compound & symmetry & functional & result \\
\hline
Na3Ca2SbS6 & C2/m & ML-DFT-r2SCAN & effective mass of holes 1.8 mₑ \\
C12H8Cl2O2S & P21 & ML-r²SCAN+rVV10 & effective mass of holes 8 mₑ \\
Ca2OBrF & C2/m & ML-DFT-r2SCAN & effective mass of holes 7 mₑ \\
Zn2Mn(PO4)2 & P21/c & ML-r²SCAN+U & effective mass of holes 17 mₑ \\
NaLiTmSbSe4 & P3 & ML-DFT-r2SCAN & effective mass of holes 0.7 mₑ \\
SrGa2Sb2 & P2/m & ML-DFT-r2SCAN & effective mass of holes 0.27 mₑ \\
Zr7PbS15I14Br & P-1 & ML-r²SCAN+rVV10 & effective mass of holes 5 mₑ \\
Sr2Co(CO3)Cl5 & P21/c & ML-r²SCAN+U & effective mass of holes 7 mₑ \\
Li3MnO3 & P42/mnm & ML-r²SCAN+U & effective mass of holes 10 mₑ \\
ordered Zn0.8Mg0.2Se & I-4 & ML-r²SCAN+rVV10 & effective mass of holes 0.8 mₑ \\
MgZn2O3 & Cc & ML-DFT-r2SCAN & effective mass of holes 2.2 mₑ \\
ZnSiF6 & P-31c & ML-DFT-r2SCAN & effective mass of holes 9 mₑ \\
FrScGeO4 & C2/m & ML-r²SCAN+rVV10 & effective mass of holes 5 mₑ \\
CsNb(PO4)2 & C2/m & ML-DFT-r2SCAN & effective mass of holes 5 mₑ \\
ScInTe3 & Cmc21 & ML-HSE06 with spin-orbit coupling where it matters, averaged at 300 K, over all directions & direction-averaged hole mass from HSE06 0.4 mₑ \\
Ca2SiSe4 & P21/m & ML-r²SCAN+rVV10 & effective mass of holes 0.7 mₑ \\
Cs3Pb2I7 & Amm2 & ML-r²SCAN+rVV10 & effective mass of holes 0.4 mₑ \\
Hg3Te2F2 & I213 & ML-r²SCAN+rVV10 & effective mass of holes 1.7 mₑ \\
KBa2Cl5 & Immm & ML-r²SCAN+rVV10 & effective mass of holes 4 mₑ \\
C8H14O4 & P21/c & ML-r²SCAN+rVV10 & effective mass of holes 8 mₑ \\
Rb2H2P2O6·2H2O & P21/c & ML-DFT-r2SCAN & effective mass of holes 14 mₑ \\
AgMnF6 & P-1 & ML-DFT-r2SCAN & effective mass of holes 4 mₑ \\
C16H13FN3 & P-1 & ML-r²SCAN+rVV10 & effective mass of holes 8 mₑ \\
Cd14SnTe16 & I-42m & ML-r²SCAN+rVV10 & effective mass of holes 0.6 mₑ \\
RaHf(BO3)2 & R-3c & ML-DFT-r2SCAN & effective mass of holes 2.0 mₑ \\
Li3In2TiO6 & P-1 & ML-r²SCAN+U & effective mass of holes 9 mₑ \\
LaMg2H7 & P41212 & ML-DFT-r2SCAN & effective mass of holes 1.2 mₑ \\
Fr3Y2Br9 & R-3c & ML-r²SCAN+rVV10 & effective mass of holes 2.2 mₑ \\
Rb3InTe3 & P21/c & ML-DFT-r2SCAN & effective mass of holes 4 mₑ \\
CaNaAsO4 & I-4 & ML-DFT-r2SCAN & effective mass of holes 10 mₑ \\
Rb2KMnF6 & I4/m & ML-r²SCAN+U & effective mass of holes 9 mₑ \\
Rb2Li3AlO4 & Ibam & ML-DFT-r2SCAN & effective mass of holes 4 mₑ \\